Machine-learning estimates, not calculations

According to surrogate r2SCAN, Pd migration by the interstitial mechanism in ZrO2 (space group P42/nmc) (tetragonal, charge +2) has an activation energy for migration of 2.23 eV. According to ML-r2SCAN, the 0 state of Se_N–V_N pair in BN (space group P63/mmc) (hexagonal) has a hopping barrier for long-range diffusion of 5.72 eV. At the surrogate r2SCAN level, the C_Sn–V_Sn complex in charge state -4 in SnO2 (space group P42/mnm) (rutile) shows a migration barrier of 2.5 eV. At the ML-predicted HSE06 level, Cu atom at an interstitial site with charge 0 in CdTe (zinc-blende) shows a migration enthalpy of 0.36 eV. At the surrogate r2SCAN level, interstitially diffusing Se in the 0 charge state in wurtzite GaN shows a migration enthalpy of 1.19 eV. According to ML-r2SCAN, migration of interstitial Zr in BeO (space group P63mc) (wurtzite, charge +2) has a migration barrier of 2.11 eV. At the surrogate r2SCAN level, Nb_i in charge state +5 in SrTiO3 (tetragonal) shows a hopping barrier for long-range diffusion of 3.13 eV. According to ML-r2SCAN, Al-site Ag with an adjacent Al vacancy in charge state -5 in AlN (wurtzite) has a diffusion barrier of 2.31 eV. At the ML-HSE06 level, F on As moving with a neighbouring V_As [+3] in GaAs (space group F-43m) (zinc-blende) shows a long-range migration barrier of 2.31 eV. At the estimated r2SCAN level, the As_O–V_O complex, q = -1 in bixbyite Sc2O3 shows a migration barrier of 3.19 eV. At the estimated HSE06 level, W migration by the interstitial mechanism in SiC (space group P63mc) (4H, charge +3) shows a migration barrier of 2.37 eV. According to estimated HSE06, migration of interstitial Sn in ZnSe (space group F-43m) (zinc-blende, charge +2) has a hopping barrier for long-range diffusion of 1 eV. According to ML-r2SCAN, Co atom at an interstitial site, q = +2 in rock-salt MgO has an energy barrier for diffusion (excluding formation) of 0.57 eV. According to ML-predicted r2SCAN, the -2 state of interstitial Si atoms in Y2O3 (space group Ia-3) (bixbyite) has a migration energy of 1.57 eV. At the ML-estimated HSE06 level, vacancy-mediated Cd_La (V_La partner), q = -4 in La2O3 (space group P-3m1) (hexagonal) shows a rate-limiting migration barrier of 1.41 eV. At the ML-predicted HSE06 level, Ta(i) in the +2 charge state in GaSb (space group F-43m) (zinc-blende) shows a migration barrier of 1.68 eV. At the estimated r2SCAN level, W atom at an interstitial site with charge +6 in rhombohedral LaAlO3 shows a rate-limiting migration barrier of 3.54 eV. At the ML-predicted HSE06 level, the +1 state of the interstitial Sb atom in zinc-blende ZnTe shows a rate-limiting migration barrier of 0.64 eV. According to ML-HSE06, migration of interstitial Cr in HfO2 (space group P21/c) (monoclinic, charge 0) has a rate-limiting migration barrier of 2.6 eV.